Properties predicted by machine learning for known or invented materials (not simulated directly)

## tetragonal AgMg2InTe4 [I-42m], hydrogen at an interstitial site (H_{i}), at the allowed chemical potentials that minimize its formation energy
ML-r2SCAN+rVV10 with HSE06 band edges results
remark: further charges may be stable
formation energy with Fermi level in mid gap: 1.87 eV